Estimated by a model fitted to DFT

estimated HSE gives the Mg-Li pair (Mg_Hf–Li_Hf) in o-hafnium(IV) oxide (Pca2_1, #29) an association energy (Fermi level at the host's own trapped hole's level, positive if bound) of 0.71 eV.